These calculated values have been blurred a little, so none is exact

approximate HSE06 predicts that Ba on Hf's site next to S on O's site in monoclinic HfO2 (P21/c) has a (0/2−) defect level above the top of the valence band of 2.83 eV.